# Approximate values from a learned model for possibly hypothetical materials

* ZnNi3 in I4/mmm: ML-r2SCAN meta-GGA interband ε2 (1 eV) 46.5
* Pd-Cu compound PdCu in R3̄m: ML-r2SCAN meta-GGA interband ε2 (1 eV) 33.1
* Sr-Rh-Mg-Al compound Sr₂RhMgAl₄ in Amm2: ML-r2SCAN meta-GGA interband ε2 (1 eV) 29.3
* Y-Mg-Sn compound YMg₂Sn₆ in P4/mmm: ML-r2SCAN meta-GGA interband ε2 (1 eV) 66
* zirconium barium silicide (ZrBaSi₂) in Immm: ML-r2SCAN meta-GGA interband ε2 (1 eV) 19.0
* Rh₆As₂PTe₃ in C2/m: ML-r2SCAN meta-GGA interband ε2 (1 eV) 27.4
* Mg-Pt-Ga compound MgPtGa₃ in I4mm: ML-r2SCAN meta-GGA interband ε2 (1 eV) 40.1
* yttrium platinum arsenide (Y₅Pt₂As) in I4/mcm: ML-r2SCAN meta-GGA interband ε2 (1 eV) 34.5